Within ML-r²SCAN, the a-ZrO2–Nb3Be interface (remark: a learned potential made the glass; this method failed a lab check) is found to have an effective work function of 3.92 eV.
Within ML-r²SCAN, the (010) face of orthorhombic BiO3Tl in Pnma is found to have a surface energy of 0.51 J/m².
Within ML-r2SCAN+rVV10, amorphous Ti47Y46Mo7 oxide (remark: a learned potential made the glass) is found to have a Young's modulus of 116 GPa.
Within ML-r2SCAN+rVV10 with HSE06 band edges, the columbite CaNb2O6(110)/rock-salt KH(100) heterointerface is found to have a valence offset (film less substrate) of -2.22 eV.
Within ML-r2SCAN+rVV10, orthorhombic FO4Sn2V in Pbca is found to have a bulk modulus of 44.2 GPa.
Within ML-r²SCAN, the (001) face of triclinic BaO16V8 in P-1 is found to have a work function of 4.14 eV.
tetragonal Hg3LaPbTi5Zn in I-4m2 was studied in ML-vdW-DF3-opt2, where its predicted band gap equals 0.00 eV.
amorphous Te-La-Pb-Ca-O (cation ratio Te:La:Pb:Ca = 43:22:22:13) was studied in ML-r2SCAN+rVV10 (remark: a learned potential made the glass), where its density equals 6.01 g/cm³.
Within ML-r²SCAN, the (010) face of monoclinic Co4GaMn4Tb in Cm is found to have a work function of 3.96 eV.
The (001) face of monoclinic CrH2O4V in P21/c was studied in ML-r2SCAN+rVV10, where its surface energy equals 1.22 J/m².
The (010) face of orthorhombic HgS3SeW2 in Pbca was studied in ML-r2SCAN+rVV10, where its surface energy equals 0.28 J/m².
tetragonal BTaZr in P4/nmm was studied in ML-PBEsol+SOC, where its resistivity at 300 K equals 22.5 μΩ cm.
monoclinic Hf3Lu8Se18 in C2/m (temperature: 300) was studied in ML-r2SCAN+rVV10, where its mean lattice thermal conductivity with one isotope of each element at 300 K by the Boltzmann equation in r2SCAN equals 3.00 W/(m K).
A Li-on-Cd substitution (Li_{Cd}) in monoclinic B2Ba2CdP4 in C2/m (in the growth that favours it most) was studied in ML-r2SCAN with HSE06 band edges (remark: further charges may be stable), where its formation energy with Fermi level in mid gap equals 0.41 eV.
Within ML-r2SCAN+rVV10, orthorhombic Al14In4MgP20 in Cmmm is found to have a mean lattice thermal conductivity with one isotope of each element at 300 K by the Boltzmann equation in r2SCAN of 12.1 W/(m K).
Within ML-r2SCAN+rVV10, orthorhombic AsCdGeTa in I212121 is found to have a predicted band gap of 0.00 eV.
A dilute Ga solute in Ru in Fm-3m was studied in ML-r²SCAN, where its heat of solution from its element equals -0.33 eV.
triclinic BiO6SiV in P-1 was studied in ML-r²SCAN, where its mean electron mass equals 5.0 electron masses.
Within ML-r2SCAN with HSE06 band edges, an Al-on-Mg substitution (Al_{Mg}) in wurtzite-derived Mg2N3P (in the growth that favours it most) (remark: further charges may be stable) is found to have a formation energy with Fermi level in mid gap of 0.95 eV.
Within an ML model of the study of a defect (r2SCAN+rVV10, against HSE06's band edges), interstitial Na in Be4Sb2Te3 in I41/amd (remark: further charges may be stable) is found to have a defect's formation energy in mid-gap, under the growth that favours it of 1.63 eV.
Within ML-r2SCAN+rVV10 with HSE06 band edges, P-421m BaS3(100) on P63/mmc BN(0001) is found to have a valence offset (film less substrate) of 0.93 eV.
An O vacancy (V_{O}) in rhombohedral Ca7O12Ru2 in R32 was studied in ML-r2SCAN with HSE06 band edges (remark: further charges may be stable), where its transition level above valence band (+1/0) equals 2.04 eV.
BaAs2O4 in C2/m was studied in ML-HSE, where its electronic permittivity equals 3.32.
Within ML-r2SCAN+rVV10, bilayer TaFeTe4 (remark: this method failed a lab check) is found to have a work of separation of 0.360 J/m².
Within ML-HSE, monoclinic CuC4As2H4Br2 in C2/m is found to have an electronic permittivity of 4.18.
Ti-ended Ti3SiC2(0001) covered by NiAl(110) was studied in ML-r2SCAN+rVV10 (remark: this method failed a lab check), where its work of separation equals 4.15 J/m².
Within ML-r2SCAN with HSE06's shift, amorphous Te-Si-Ge (24 at.% Si and 10 at.% Ge, balance Te) (remark: a learned potential made the glass; this method failed a lab check) is found to have a predicted Tauc gap of 0.92 eV.
trigonal CoO6OsTl in P312 was studied in ML-r2SCAN+U, where its predicted band gap equals 0.00 eV.
A N-on-O substitution (N_{O}) in monoclinic Li5O5Ta in C2/m was studied in ML-r2SCAN with HSE06 band edges (remark: further charges may be stable), where its transition level above valence band (0/-1) equals 1.75 eV.
Within ML-r²SCAN, triclinic HfPt4Sb3SnTi3 in P1 is found to have a bulk modulus of 142 GPa.
amorphous Hf22Al10.6Ba8.1O42.1N17.2 was studied in ML-r2SCAN+rVV10 (remark: a learned potential made the glass), where its Young's modulus equals 108 GPa.
A Si vacancy (V_{Si}) in orthorhombic AgRb3Si4 in Pmmn was studied in ML-DD-RSH-CAM (remark: further charges may be stable), where its transition level above valence band (0/-1) equals 1.69 eV.